Crystal, Space group, Method, Result
K3Yb(BO3)2, "Pnnm, no. 58", ML-r2SCAN, hole mass 4 m_e
CoPdTeO6, "P-31c, no. 163", ML-r2SCAN+U, hole mass 5 m_e
Cs4NaLi3Ag4P4, "P2_1/m, no. 11", ML-r2SCAN+rVV10, hole mass 1.2 m_e
Bi2Te3, I-4, ML-r2SCAN+rVV10, hole mass 0.5 m_e
CsBiSnBr6, "P312, no. 149", ML-r2SCAN+rVV10, hole mass 11 m_e
erbium orthovanadate, "C2/c, no. 15", ML-r2SCAN, hole mass 2.6 m_e
Sc2Rh2SbAs, "Pm, no. 6", ML-r2SCAN, hole mass 0.5 m_e
sodium aluminum hexahydride, "Fm-3m, no. 225", ML-r2SCAN, hole mass 1.1 m_e
Na2SrHfF8, "I-4, no. 82", ML-r2SCAN, hole mass 14 m_e
SbGeTe3, "R-3, no. 148", "ML-r2SCAN+rVV10, without spin-orbit coupling, averaged at 300 K, over all directions", mean hole mass 0.3 mₑ
SrGeS2, "Pmc2_1, no. 26", ML-r2SCAN+rVV10, hole mass 0.6 m_e
Li2BaS2, "P-3m1, no. 164", ML-r2SCAN, hole mass 1.2 m_e
CdInGaS4, I-4, ML-r2SCAN+rVV10, hole mass 1.2 m_e
Cr2As5O16, "P2_1/c, no. 14", ML-r2SCAN+U, hole mass 14 m_e
Ca10InNb5Se24, I-4m2, ML-r2SCAN, hole mass 2.1 m_e
TiSn(BO3)2, "R-3, no. 148", ML-r2SCAN+rVV10, hole mass 1.4 m_e
InVCl2Br, "P4/mmm, no. 123", ML-r2SCAN+U, hole mass 8 m_e
C8H10K2O10, "P2_1/c, no. 14", ML-r2SCAN+rVV10, hole mass 12 m_e
BaBiZnF7, "P2_1/c, no. 14", ML-r2SCAN, hole mass 7 m_e
K3Na3Ca2Br10, P4/mbm, ML-r2SCAN+rVV10, hole mass 3 m_e
ZnHgS2, "Pm, no. 6", "ML-r2SCAN, averaged at 300 K, over all directions", mean hole mass 0.7 mₑ
potassium tetrabromogallate, "P42_12, no. 90", ML-r2SCAN+rVV10, hole mass 3 m_e
CuMoF6, "C2/m, no. 12", ML-r2SCAN+U+rVV10, hole mass 4 m_e
Mg2ZnAs2, "P3m1, no. 156", "ML-r2SCAN+rVV10, without spin-orbit coupling, averaged at 300 K, over all directions", mean hole mass 0.5 mₑ
ThH2S, "Pmmn, no. 59", ML-r2SCAN, hole mass 0.6 m_e
LuYCu2O4, "R-3m, no. 166", ML-r2SCAN, hole mass 3.1 m_e
Na2Ca3Sb2N6, "Pban, no. 50", ML-r2SCAN+rVV10, hole mass 2.0 m_e
K2Bi(TeO4)F3, "Pbcn, no. 60", ML-r2SCAN+U, hole mass 4 m_e
Na2SiO2(OH)2·5H2O, "P2_1, no. 4", ML-r2SCAN+rVV10, hole mass 21 m_e
Cs7Zn3TeBr3O4, Cmmm, ML-r2SCAN+rVV10, hole mass 2.7 m_e
Cs2KSb2Cl9, "P-3m1, no. 164", ML-r2SCAN+rVV10, hole mass 0.9 m_e
ruthenium tetraphosphide, "P-1, no. 2", ML-r2SCAN, hole mass 0.7 m_e